Predictions of a model fitted to DFT for known or invented materials

With ML-RPBE, we obtain for a (001) slab of BeTc4MoSi2 [I4/mcm, #140] an adsorption energy of OH by RPBE of -0.51 eV. Calculations on a (110) slab of SnAl11Mg17 [Cm, #8] with an ML model of the study of adsorption in HSE06 (starting from r2SCAN's structures) yield an adsorption energy of H by HSE06 of -0.25 eV. Calculations on a (110) slab of Al2InSb3 [Cc, #9] with ML-r2SCAN meta-GGA yield an adsorption energy of H by r2SCAN of 0.42 eV. With an ML model of the study of adsorption in HSE06 (starting from r2SCAN's structures), we obtain for the (101) surface of HfAgSi [Pnma] an adsorption energy of S by HSE06 of -2.75 eV. With ML-RPBE, we obtain for the (20-1) surface of Hf3ZrN2 [Pm] an adsorption energy of O by RPBE of -3.26 eV. Calculations on a (100) slab of ReEr3C [Pm-3m, #221] with ML-r2SCAN meta-GGA yield an adsorption energy of F by r2SCAN of -3.15 eV. With ML-r2SCAN meta-GGA, we obtain for a (130) slab of Hf3CGe [Cmcm, #63] an adsorption energy of Cl by r2SCAN of -2.99 eV. With ML-RPBE, we obtain for a (110) slab of CoV [Pm-3m, #221] an adsorption energy of CO by RPBE of -1.92 eV.